ML estimates (not simulated directly):

We ran ML-r2SCAN+rVV10 on a film of Ni (001) on Ti-terminated Ti2SnC (0001) (remark: this method failed a lab check) and found that its interface separation energy is 5.44 J/m2.

We ran ML-r2SCAN+rVV10 on non-crystalline AlBTiOx (Al:B:Ti = 66:29:5) (remark: a learned potential made the glass) and found that its density ρ is 2.90 g/cc.